Within ML-DFT-r2SCAN, the (10-11) CaY3CuAu3GaSi3 surface in P63/mmc is found to have a specific surface energy of 1.25 J/m^2.

Within ML-DFT-PBEsol, the (120) Pd4CuSi3 surface in Pmn21 is found to have a specific surface energy of 1.41 J/m^2.